Estimates, from a fitted model

ML-estimated melting point [K]:
Rh3In2Se2 (R-3m, No. 166): 1278
Cs6SI4: 896
MnSe3: 975
boron monoselenide (BSe): 1281
EuBi: 1506
CuSbPd2: 1217
Ti2AlBr11: 414
RbNb2TcO9: 1274
K2Te2O7: 1189
Sb0.4512V0.6768S2: 1056
LiZrSeN: 1800
Hf5Mg2.4Al0.6: 1513
Nd3ScTe6: 1732
Mg2Ga0.8F0.2: 858
AgGeBr5: 438
C13H16Os: 437
HoPd2Al3: 1805
ordered Na0.5Rb0.5Br: 901
CS: 217
PrTl (Pm-3m, No. 221): 1430
Hf2Y (I4/mmm, No. 139): 1982
AgTeAuCl8: 412
Ce2Eu2CdAu2: 1057
La2HfPt2S7: 1620